# Surrogate-model predictions for materials that may not exist

* NaTcTiO6 (P2/c): ML-r²SCAN estimated electronic band gap 2.2 eV
* K5NaO2Cl2 (P-43n, No. 218): ML-r2SCAN+rVV10 (remark: without LO-TO splitting) highest phonon wavenumber at q = 0 (without LO–TO splitting) 357 cm-1
* Hf2Al (Pnma): ML-r²SCAN electron-phonon resistivity at 300 K 68 μΩ·cm
* HfThZn3 (301) (I4/m, No. 87): ML-r²SCAN work function 3.8 eV
* Cs2MgTiO4 (I-4, No. 82): ML-HSE06 estimated electronic band gap 5.8 eV
* CaCr3O6 (Cmmm, No. 65): ML-r²SCAN bulk modulus 189 GPa
* Ca3Ga2O6 (I4/mmm, No. 139): ML-r²SCAN static dielectric constant κ 24
* ordered Sn0.25Ge0.75S2 (Immm, No. 71), temperature: 300 K: ML-r²SCAN isotopically pure κ_ph 8 W/(m K)
* Ag2Cu2SeO6 (001) (C2/m, No. 12), from the bulk band edges: ML-r²SCAN ionisation energy 3.6 eV
* Y6GaSe3S2 (C2/m, No. 12): ML-r²SCAN estimated electronic band gap 0.0 eV
* amorphous Ga0.7Ti0.3O1.65–GaN interface: ML-r2SCAN with hybrid band edges (remark: a learned potential made the glass; this method failed a lab check) conduction-edge offset (insulator relative to the semiconductor) 1.1 eV
* (Dy,Lu)O_x-inserted amorphous SiO2/HfO2 (inserted cations: 75% Dy, 25% Lu): ML-r²SCAN (remark: a learned potential made the glass; this method failed a lab check; the HfO2 is largely crystalline) gate threshold voltage shift -0.35 V